Estimates from a network trained on simulations for known or invented materials

With ML-r²SCAN, we obtain for Mn3AlCu5B2Mo2 (C2/c) an ωp of 2.19 eV.

With ML-r²SCAN, we obtain for ZrRhSn (P-62c) an ωp of 1.68 eV.

With ML-r²SCAN, we obtain for PmTi3B (Pm-3m) an ωp of 2.08 eV.

Calculations on CaMgB4 (P6/mmm) with ML-r²SCAN yield an ωp of 5.17 eV.